A fitted model's guesses

ML-hybrid DFT (HSE06) run on BaCu2SnS4 [P3_121], aluminum-on-tin substitution (remark: further charges may be stable) finished: acceptor level (0/−1) above Ev = 0.1 eV
ML-DD-RSH-CAM run on MoSeS [R3m], nitrogen-on-selenium substitution (remark: further charges may be stable) finished: acceptor level (0/−1) above Ev = 0.1 eV
ML-r2SCAN+rVV10 with HSE06 band edges run on BaIn2Se4 [Fddd], magnesium-on-indium substitution (remark: further charges may be stable) finished: acceptor level (0/−1) above Ev = 0.5 eV
ML-r2SCAN+rVV10 with HSE06 band edges run on PtS2 [R-3m], P on S's site (remark: further charges may be stable) finished: acceptor level (0/−1) above Ev = 0.9 eV
ML-DD-RSH-CAM run on ZrSe3 [P2_1/m], antimony-on-selenium substitution (remark: further charges may be stable) finished: acceptor level (0/−1) above Ev = 0.8 eV
ML-r2SCAN with HSE06 band edges run on Sr2Sn [Pnma], lithium-on-strontium substitution (remark: further charges may be stable) finished: acceptor level (0/−1) above Ev = 0.0 eV
ML-hybrid DFT (HSE06) run on VSe(PSe4) [P4/n], silicon-on-vanadium substitution (remark: further charges may be stable) finished: acceptor level (0/−1) above Ev = 0.7 eV
ML-hybrid DFT (HSE06) run on AgInTeSe [Cc], manganese-on-indium substitution (remark: further charges may be stable) finished: acceptor level (0/−1) above Ev = 0.0 eV
ML-hybrid DFT (HSE06) run on La6Y4O15 [I4_1], aluminum-on-lanthanum substitution (remark: further charges may be stable) finished: acceptor level (0/−1) above Ev = 4.8 eV
ML-hybrid DFT (HSE06) run on SrMgF4 [Cmc2_1], iron-on-strontium substitution (remark: further charges may be stable) finished: acceptor level (0/−1) above Ev = 7.2 eV
ML-hybrid DFT (HSE06) run on Na5Pr4Si4O16Cl [I-4], antimony-on-silicon substitution (remark: further charges may be stable; 4f levels left out) finished: acceptor level (0/−1) above Ev = 3.9 eV
ML-hybrid DFT (HSE06) run on ZnGaAsS [R3m], tin-on-arsenic substitution (remark: further charges may be stable) finished: acceptor level (0/−1) above Ev = 0.6 eV
ML-r2SCAN+rVV10 with HSE06 band edges run on WVTe2Se2 [P-6m2], selenium monovacancy (remark: further charges may be stable) finished: acceptor level (0/−1) above Ev = 0.7 eV
ML-r2SCAN with HSE06 band edges run on LuYO2(O2) [Cm], F on O's site (remark: further charges may be stable) finished: acceptor level (0/−1) above Ev = 2.1 eV
ML-hybrid DFT (HSE06) run on NaSi2N3 [P6_1], nitrogen self-interstitial (remark: further charges may be stable) finished: acceptor level (0/−1) above Ev = 2.6 eV
ML-hybrid DFT (HSE06) run on Ag7CuCd4Si4S16 [I-4], silver antisite on the sulfur site (remark: further charges may be stable) finished: acceptor level (0/−1) above Ev = 1.8 eV
ML-r2SCAN with HSE06 band edges run on Cu2CdGeSe4 [I-42m], Al on Ge's site (remark: further charges may be stable) finished: acceptor level (0/−1) above Ev = 0.0 eV
ML-DD-RSH-CAM run on Mg2CdZnSe4 [I-42m], Zn vacancy (remark: further charges may be stable) finished: acceptor level (0/−1) above Ev = 1.6 eV
ML-r2SCAN with HSE06 band edges run on SrWO4 [I41/a], Bi on W's site (remark: further charges may be stable) finished: acceptor level (0/−1) above Ev = 2.1 eV
ML-r2SCAN with HSE06 band edges run on Ag2HfF6 [P-62m], tungsten-on-hafnium substitution (remark: further charges may be stable) finished: acceptor level (0/−1) above Ev = 4.1 eV
ML-r2SCAN with HSE06 band edges run on NaPbB5O9 [P2_1/c], vanadium-on-lead substitution (remark: further charges may be stable) finished: acceptor level (0/−1) above Ev = 5.1 eV
ML-r2SCAN with HSE06 band edges run on Sr2GaNbO6 [I4/m], lithium-on-strontium substitution (remark: further charges may be stable) finished: acceptor level (0/−1) above Ev = 0.7 eV
ML-hybrid DFT (HSE06) run on HgBHS [R3m], beryllium-on-boron substitution (remark: further charges may be stable) finished: acceptor level (0/−1) above Ev = 0.1 eV